Rough figures, taken from calculations and perturbed at random.

Checked the approximate HSE06 charge-state transition level (+/0) under the CBM for the Hf-Hf pair (Hf$_\text{Al}$–Hf$_\text{Al}$) in α-aluminum(III) oxide (R$\bar{3}$c) and got 2.07 eV.
Note on Te on Sb's site next to a vacancy of Ga in zinc-blende GaSb (F-43m): charge-state transition level (0/−) under the CBM with approximate HSE06 is about 1.83 eV.
The charge-state transition level (+/0) under the CBM that approximate HSE06 assigns to Sb on Sn's site next to Zn on Sn's site in rutile SnO2 (P42/mnm) is 2.62 eV.
For the Ga-In pair (Ga$_\text{As}$–In$_\text{Ga}$) in zinc-blende gallium monoarsenide (F$\bar{4}$3m), approximate HSE06 gives the charge-state transition level (−/2−) under the CBM as about 0.28 eV.
We consider the O-vacancy pair (O$_\text{C}$–Va$_\text{Si}$) in 4H-carborundum, for which the approximate HSE06 charge-state transition level (0/−) under the CBM is 0.87 eV.
The short answer is that the approximate HSE06 charge-state transition level (0/−) under the CBM for the Al-vacancy pair (Al$_\text{Zr}$–Va$_\text{O}$) in ordered Hf$_{0.5}$Zr$_{0.5}$O$_2$ (Pc, an ordered alloy) is 1.4 eV.
For the charge-state transition level (−/2−) under the CBM for the B-C pair (B$_\text{N}$–C$_\text{N}$) in h-boron nitride (P6$_3$/mmc), the approximate HSE06 value is about 1.02 eV.
Here the charge-state transition level (2+/+) under the CBM for the Na-O pair (Na$_\text{Ca}$–O$_\text{F}$) in fluorite calcium difluoride (remark: the host may rearrange around Na_Ca–O_F(+1)) is given by approximate HSE06 as about 8.12 eV.
If approximate HSE06 is used for the C-H pair (C$_\text{O}$–H$_\text{i}$) in alpha-aluminum(III) oxide (R$\bar{3}$c), the resulting charge-state transition level (3+/+) under the CBM is 6.40 eV.
For a H interstitial in B3 aluminium arsenide, the charge-state transition level (+/−) under the CBM expected from approximate HSE06 is 1.59 eV.
We report the approximate HSE06 charge-state transition level (0/−) under the CBM for the Be-Be pair (Be$_\text{Si}$–Be$_\text{Si}$) in 4H-carborundum (remark: Be_Si–Be_Si(0) may not be converged; Be_Si–Be_Si can rearrange into a lower defect) as 2.91 eV.
The charge-state transition level (+/0) under the CBM that approximate HSE06 assigns to the Zn-Na pair (Zn$_\text{Si}$–Na$_\text{i}$) in diamond cubic elemental silicon (remark: at or just beyond a band edge in HSE06) is about 1.44 eV.
We consider the Ga-O pair (Ga$_\text{As}$–O$_\text{As}$) in zinc-blende gallium monoarsenide (F$\bar{4}$3m) (remark: the host may rearrange around Ga_As–O_As(-3); at or just beyond a band edge in HSE06), for which the approximate HSE06 charge-state transition level (−/3−) under the CBM is 0.11 eV.
Our approximate HSE06 estimate of the charge-state transition level (2+/+) under the CBM for F on O's site next to Nb on Ti's site in rutile TiO2 (P42/mnm) (remark: sensitive to the host's soft mode) is 0.37 eV.
Next is the Si-Y pair (Si$_\text{Zr}$–Y$_\text{Zr}$) in monoclinic zirconium(IV) oxide (P2$_1$/c), where approximate HSE06 puts the charge-state transition level (0/−) under the CBM at 4.31 eV.
When the Al-Cu pair (Al$_\text{Hf}$–Cu$_\text{i}$) in m-hafnium(IV) oxide is treated with approximate HSE06, the charge-state transition level (0/2−) under the CBM is 0.55 eV.
The charge-state transition level (2−/3−) under the CBM that approximate HSE06 assigns to the N-vacancy pair (N$_\text{Te}$–Va$_\text{Zn}$) in zinc-blende ZnTe (remark: N_Te–v_Zn can rearrange into a lower defect) is about 0.55 eV.
Evaluating the charge-state transition level (−/2−) under the CBM for a vacant O site in alpha-quartz silicon(IV) oxide (P3$_2$21) (remark: at or just beyond a band edge in HSE06) with approximate HSE06 gives -0.4 eV.
